Learned estimates of DFT results for real and hypothetical materials (not first-principles results):

We ran ML-DFT-r2SCAN on the (001) surface of orthorhombic TbInSiO5 (space group P2_12_12_1, No. 19) (remark: 4f levels left out) and found that its IP is 6.56 eV.
We ran ML-DFT-HSE06 on orthorhombic In4MoAs3O16 (space group Cmmm, No. 65) and found that its clamped-ion dielectric permittivity ε(∞) is 4.39.
We ran ML-DFT-r2SCAN on the (001) surface of tetragonal Gd2BiN (space group P4/nmm, No. 129) and found that its work function φ is 3.76 eV.
We ran ML-r2SCAN with HSE06's shift on amorphous Ta-Si-Ti-O (cation ratio Ta:Si:Ti = 56:23:21) (remark: a learned potential made the glass; this method failed a lab check) and found that its estimated E_Tauc is 4.51 eV.
When rhombohedral Fe3Hg3Ge4Rh4 (space group R3m, No. 160) is calculated with ML-DFT-r2SCAN, the estimated electronic band gap is 0.00 eV.
When the (131) surface of orthorhombic Ta4SiN2 (space group Cmcm, No. 63) is calculated with ML-DFT-r2SCAN, the specific surface energy is 1.93 J/m².
We ran ML-DD-RSH-CAM on Y_i in trigonal YScNpO6 (space group P-31c, No. 163) (remark: further charges may be stable) and found that its (-1/0) CTL above the VBM is 4.68 eV.
When TeLa14In (space group P4/mmm) is calculated with ML-DFT-r2SCAN, the estimated electronic band gap is 0.00 eV.
When WPdPt4 (space group Pmmm) is calculated with ML-DFT-r2SCAN, the plasma frequency is 5.42 eV.
We ran ML-DFT-r2SCAN on trigonal Co2AsMn6 (space group P-3m1, No. 164) and found that its ΔHf is -0.14 eV atom⁻¹.
When monoclinic Sr3Au8Se6S3 (space group P2_1, No. 4) is calculated with ML-r2SCAN+rVV10, the K0 is 41.0 GPa.
When trigonal H14S11NO3 (space group P3m1, No. 156) is calculated with ML-r2SCAN+rVV10, the CBM effective mass is 4.3 m_e.